Output of a DFT surrogate for materials that may not exist (not calculations):

1L MoS₂/Cu(100) interface | ML-r2SCAN+rVV10 with HSE06 band edges (remark: this method failed a lab check) | n-type Schottky barrier 0.57 eV
monolayer α-In2Se3 (tetrahedral In down) on Ru(11-20) | ML-r2SCAN+rVV10 with HSE06 band edges (remark: this method failed a lab check) | n-type Schottky barrier 0.27 eV
1L PtSe₂/Cd(101̄0) interface | ML-r2SCAN+rVV10 with HSE06 band edges (remark: this method failed a lab check) | n-type Schottky barrier 0.68 eV
1L SnO/Re(0001) interface | ML-r2SCAN+rVV10 with HSE06 band edges (remark: this method failed a lab check) | n-type Schottky barrier 1.59 eV
1L MoS₂/graphite interface | ML-r2SCAN+rVV10 with HSE06 band edges (remark: this method failed a lab check) | n-type Schottky barrier 0.37 eV
1L MoS₂/WSi₂(110) interface | ML-r2SCAN+rVV10 with HSE06 band edges (remark: this method failed a lab check) | n-type Schottky barrier 0.50 eV
1L GaTe/NbS₂ interface | ML-r2SCAN+rVV10 with HSE06 band edges (remark: this method failed a lab check) | n-type Schottky barrier 1.80 eV
monolayer BiOI on Os(0001) | ML-r2SCAN+rVV10 with HSE06 band edges (remark: this method failed a lab check) | n-type Schottky barrier -0.50 eV
1L HfS₂/Td-WTe₂ interface | ML-r2SCAN+rVV10 with HSE06 band edges (remark: this method failed a lab check) | n-type Schottky barrier 0.24 eV
1L HfSe₂/VTe₂ interface | ML-r2SCAN+rVV10 with HSE06 band edges (remark: this method failed a lab check) | n-type Schottky barrier 0.27 eV
monolayer h-BN on AuAl2(111) | ML-r2SCAN+rVV10 with HSE06 band edges (remark: this method failed a lab check) | n-type Schottky barrier 2.41 eV
1L GeS/ZrSiS interface | ML-r2SCAN+rVV10 with HSE06 band edges (remark: this method failed a lab check) | n-type Schottky barrier 1.60 eV